compound & symmetry & functional & predicted band-gap energy [eV] \\
\hline
triclinic Sc6Ti3WO18 & P1, No. 1 & ML-G0W0 with spin-orbit coupling & 4.8 \\
triclinic MgHg5Te3S3 & P1, No. 1 & ML-HSE & 0.7 \\